Surrogate-model predictions

{"formula": "HfZrO4", "sg": "Pc", "case": "Cu on Hf's site next to Li on Zr's site, an ordered alloy", "xc": "ML-estimated HSE06", "binding energy of the -4 complex [eV]": 0.33}
{"formula": "polar orthorhombic HfO2", "case": "B at a site normally held by Hf immediately neighbouring substitutional Li on the Hf site", "xc": "ML-estimated HSE06", "complex binding energy for total charge 0 [eV]": 1.52}